Predictions of a model fitted to DFT

Calculations on Fe3Ir4 in R-3m with ML-r2SCAN yield an unscreened Drude plasma frequency ħω_p of 5.47 eV.
Calculations on tetragonal TiAl₂W₂C₄ in P4/mbm with ML-r2SCAN yield a net spin moment of 0.000 μB per atom.
With ML-r2SCAN + spin-orbit coupling, we obtain for NbN2F5 in Imm2 a bandgap (r2SCAN, SOC included) of 5.70 eV.
Calculations on hexagonal Y₆CoGa₂ in P6̄2m with ML-r2SCAN yield a localized surface plasmon resonance quality factor −ε1/ε2 at 633 nm of 0.08.
With ML-r2SCAN, we obtain for tetragonal Ba₃Er₂O₅Br₂ in I4/mmm (remark: 4f levels left out) a band-gap shift per unit pressure of -33 meV/GPa.
Calculations on tetragonal HfRh₅Ge in P4/mmm with ML-r2SCAN yield a formation energy per atom including spin-orbit coupling of -0.58 eV per atom.
With ML-r2SCAN, we obtain for Er2NiAuC in P4/mmm a stiffness matrix element C11 of 218 GPa.
Calculations on triclinic ordered Ba₀.₅Ca₀.₅TiBi₂O₆ in P1̄ with ML-r2SCAN yield an estimated band gap with SOC of 2.84 eV.
Calculations on δ-Ni₂Si(100) on a rock-salt NdTe(100) substrate with ML-r2SCAN+rVV10 yield a minimum interfacial distance of 2.51 Å.
With ML-r2SCAN, we obtain for orthorhombic RuCo₅ in Cmmm a Re(ε) at 633 nm of -6.8.
With ML-r2SCAN+rVV10, we obtain for Mo(110) on MgCO3(10−14) (calcite structure) (remark: this method failed a lab check) a metal–substrate work of adhesion Wa (not exceeding 2σ_metal) of 0.78 J/m2.
With ML-r2SCAN, we obtain for trigonal Ti₅NbV₄PtW₄ in P3m1 a fraction of incident sunlight absorbed by an opaque specimen of 36.9 %.